Surrogate-model predictions

When hexagonal PbI2(0001) covered by cementite-type Cr3C(010) is calculated with ML-predicted r2SCAN+rVV10 (remark: this method failed a lab check: work of separation), the work of separation is 1.1 J/m².
We ran ML-predicted r2SCAN+rVV10 on cubic C(111) covered by hexagonal VB2(10-12) (remark: this method failed a lab check: work of separation) and found that its work of separation is 5.3 J/m².
We ran ML-predicted r2SCAN+rVV10 on F-43m GaP(110) on P63mc PbI2(0001) and found that its work of separation is 0.2 J/m².
When tetragonal BaS3(001) covered by B2 TiTc(100) is calculated with ML-predicted r2SCAN+rVV10 (remark: this method failed a lab check: work of separation), the work of separation is 3.5 J/m².
We ran ML-predicted r2SCAN+rVV10 on scheelite CaWO4(101) covered by CaFe2O4-type SrIn2O4(001) and found that its work of separation is 1.1 J/m².
We ran ML-predicted r2SCAN+rVV10 on Hf(0001) on LaOCl(001) (matlockite structure) (remark: this method failed a lab check: a work of adhesion's change between two substrates) and found that its work of separation is 0.8 J/m².
We ran ML-predicted r2SCAN+rVV10 on CoAl(110) on Ca-ended CaSnO3(010) (orthorhombic perovskite structure) (remark: this method failed a lab check: a work of adhesion's change between two substrates) and found that its work of separation is 1.1 J/m².
When rock-salt KH(100) covered by perovskite Ti3AlN(110) is calculated with ML-predicted r2SCAN+rVV10 (remark: this method failed a lab check: work of separation), the work of separation is 1.3 J/m².
When CaFe2O4-type SrIn2O4(100) covered by hexagonal WSe2(0001) is calculated with ML-predicted r2SCAN+rVV10, the work of separation is 0.4 J/m².
We ran ML-predicted r2SCAN+rVV10 on Ibam V6Si5(010) on P63/mmc LiNbO2(0001) (remark: this method failed a lab check: work of separation) and found that its work of separation is 0.9 J/m².
When tetragonal LaCuOSe(100) covered by orthorhombic Sr2Sn(001) is calculated with ML-predicted r2SCAN+rVV10, the work of separation is 1.3 J/m².
When hexagonal Zr(0001) covered by hexagonal TaS2(0001) is calculated with ML-predicted r2SCAN+rVV10, the work of separation is 4.3 J/m².
When hexagonal MoSe2(0001) covered by body-centered tetragonal In(001) is calculated with ML-predicted r2SCAN+rVV10 (remark: this method failed a lab check: work of separation), the work of separation is 0.4 J/m².
When orthorhombic Mo2C(101) covered by hexagonal Zn(0001) is calculated with ML-predicted r2SCAN+rVV10, the work of separation is 2.9 J/m².
We ran ML-predicted r2SCAN+rVV10 on monoclinic HfTe3(001) covered by hexagonal AuSn(10-10) and found that its work of separation is 0.6 J/m².
When R-3m Ba3As2O8(0001) on P63/mmc K3P(0001) is calculated with ML-predicted r2SCAN+rVV10, the work of separation is 1 J/m².
When orthorhombic Sr2Si(010) covered by β′-NbRu(101) is calculated with ML-predicted r2SCAN+rVV10 (remark: this method failed a lab check: work of separation), the work of separation is 2.3 J/m².
When trigonal ZrSe2(0001) covered by hexagonal MgTe(10-10) is calculated with ML-predicted r2SCAN+rVV10, the work of separation is 0.3 J/m².
When P21/c MoO2(10-1) on P-3m1 Ta2C(10-10) is calculated with ML-predicted r2SCAN+rVV10, the work of separation is 4.7 J/m².
We ran ML-predicted r2SCAN+rVV10 on Cu3Au(111) on Al-ended Ti3AlC2(0001) (312 MAX structure) (remark: this method has passed no lab check, and failed one on pairs that react) and found that its work of separation is 3.1 J/m².
When fcc Au(110) covered by hexagonal Sc5Si3(10-10) is calculated with ML-predicted r2SCAN+rVV10, the work of separation is 3.5 J/m².
When phase III KNO3(11-20) covered by cubic AlSb(110) is calculated with ML-predicted r2SCAN+rVV10, the work of separation is 0.9 J/m².
When cubic RuAl(100) covered by tetragonal Ni2B(110) is calculated with ML-predicted r2SCAN+rVV10, the work of separation is 5.1 J/m².
When C2/m Ga2O3(100) on Cmcm InI(010) is calculated with ML-predicted r2SCAN+rVV10, the work of separation is 0.4 J/m².
We ran ML-predicted r2SCAN+rVV10 on fluorite ThO2(110) covered by cubic TaN(100) (remark: this method failed a lab check: work of separation) and found that its work of separation is 1.4 J/m².
When I4/mmm TiGa3(101) on P-3m1 SnS2(0001) is calculated with ML-predicted r2SCAN+rVV10 (remark: this method failed a lab check: work of separation), the work of separation is 1.7 J/m².
When orthorhombic ScGe(001) covered by hexagonal Re(0001) is calculated with ML-predicted r2SCAN+rVV10, the work of separation is 3.2 J/m².
We ran ML-predicted r2SCAN+rVV10 on α-Al(110) covered by L21 Co2MnGe(110) and found that its work of separation is 3.4 J/m².
When Fd-3m PrPt2(100) on Pm-3m LaPb3(100) is calculated with ML-predicted r2SCAN+rVV10, the work of separation is 2.2 J/m².
When face-centered cubic Ag(110) covered by trigonal HfTe2(0001) is calculated with ML-predicted r2SCAN+rVV10, the work of separation is 0.9 J/m².
We ran ML-predicted r2SCAN+rVV10 on tetragonal CdGeAs2(110) covered by trigonal Sm2O2S(0001) and found that its work of separation is 0.7 J/m².
When pyrochlore Gd2Ti2O7(110) covered by rhombohedral LaSb5O12(10-14) is calculated with ML-predicted r2SCAN+rVV10, the work of separation is 1.1 J/m².